ML estimates for materials that may not exist (not calculations).

an ML model of a learned potential run on a-Si0.66La0.34O1.42N0.27 finished: specific mass = 3.98 g/cm³
ML-HSE06 run on ScCuSrS3 in P63/mmc finished: estimated bandgap = 1.62 eV
ML-r²SCAN+rVV10 run on (112) Mg5K7 surface in C2/m finished: electron work function = 2.46 eV
ML-r²SCAN+U run on TiNiMg2O5 in C2/m (remark: without LO-TO splitting) finished: highest phonon wavenumber at q = 0 (without LO–TO splitting) = 704 1/cm
ML-HSE06 run on Li2SnTeS2 in Imm2, N on Te's site (remark: further charges may be stable) finished: charge-state transition level (1−/0) referenced to the VBM = 0.93 eV
ML-r²SCAN with hybrid band edges run on a-MgO/4H-SiC stack (remark: a learned potential made the glass; this method failed a lab check) finished: electron tunneling barrier = -0.20 eV
ML-RPBE run on (001) Al7Se10 surface in C2 finished: RPBE-calculated chlorine adsorption energy ΔE_Cl* = -0.76 eV
ML-HSE06+SOC run on InAs0.125P0.4375Sb0.4375/gallium antimonide interface on a (001) GaAs substrate (remark: this method failed a lab check) finished: Ev(InAs0.125P0.4375Sb0.4375) - Ev(GaSb) = -0.38 eV
ML-r²SCAN+rVV10 with HSE06 band edges run on cubic lutetium monosulfide (100)/tetragonal AlInP2 (100) [zincblende (110)] (remark: this method failed a lab check) finished: electron Schottky barrier = 1.11 eV
ML-r2SCAN run on tetraborane(10) in P21/c finished: static dielectric constant = 3.96
ML-r²SCAN+rVV10 run on silver (100)/single-layer WSi2N4 finished: work per unit area to rigidly separate the interface = 0.43 J/m2
ML-r2SCAN run on Rh in Fm-3m, dilute Se solute finished: heat of solution ΔH_sol from the pure element = 1.02 eV
ML-r²SCAN+rVV10 with HSE06 band edges run on Immm RbO(001) on Fd-3m MgAl2O4(110) finished: Ev(RbO) - Ev(MgAl2O4) = 4.81 eV
ML-r2SCAN run on amorphous Si52Y42Al6 oxynitride with 33% N (remark: a learned potential made the glass) finished: form. energy = -2.65 eV/atom
ML-r2SCAN run on (001) In2ZnTe2S2 surface in C2, from the bulk band edges finished: VBM depth below vacuum = 5.71 eV
ML-r2SCAN run on SnHfS4 in I-4m2 finished: hole effective mass mh* = 0.99 m₀
ML-r2SCAN run on amorphous Ge28S27P45 (remark: a learned potential made the glass) finished: static dielectric constant ε0 = 11.9
ML-r2SCAN run on Hf6MnGe2 in P-62m finished: modulus of rigidity (G) = 67 GPa
ML-r2SCAN run on (11-22) Er5Ge3C surface in P63/mcm finished: surface energy = 1.20 J/m2
ML-HSE06 run on CoPd2S4 in Imma finished: estimated bandgap = 0.00 eV
ML-r²SCAN+rVV10 run on interface between aluminum (111) and rock salt-type niobium carbide (110) (remark: this method failed a lab check) finished: work of separation W_sep = 3.53 J/m2
ML-r²SCAN, from the Fermi surface run on AlNiHo in Pnma finished: average Drude plasma frequency = 3.37 eV
an ML model of the study of adsorption in HSE06 (starting from r²SCAN's structures) run on (211) Zr9PtO20 surface in I-4 finished: hybrid-DFT (HSE06) adsorption energy for *S = -0.44 eV
ML-r2SCAN run on a-HfO2 with a crystalline NbAlC2 overlayer (remark: a learned potential made the glass) finished: unrelaxed Wad = 2.75 J/m2
ML-r²SCAN with hybrid band edges run on amorphous Ho0.9Ga0.1O1.5 on GaSb (remark: a learned potential made the glass; this method failed a lab check; 4f levels left out) finished: electron tunneling barrier = 1.92 eV
ML-r²SCAN+rVV10 run on PAlS in C2/m finished: compression modulus = 27.6 GPa
ML-RPBE run on (100) NpCr2InK2S8 surface in C2/m finished: RPBE-calculated oxygen adsorption energy ΔE_O* = 1.76 eV
ML-r²SCAN+rVV10 run on Cs2LiPaSe4 in P-31c finished: electron effective mass m* = 13.3 m₀
ML-r²SCAN+rVV10 run on amorphous Mg70Y20Co10 oxynitride with 31% N (remark: a learned potential made the glass) finished: gravimetric density = 3.70 g/cm³
ML-r²SCAN+rVV10 run on a-PbO-BaO-Bi2O3 (molar ratio 62:31:7) (remark: a learned potential made the glass) finished: E-modulus = 30.5 GPa
ML-r²SCAN+rVV10 run on P63/mmc Zr(10-10) on Pca21 CoAsS(010) (remark: this method failed a lab check) finished: work of separation W_sep = 3.42 J/m2
ML-r2SCAN run on RuTiSrO6 in P2 finished: free-carrier plasma frequency = 0.51 eV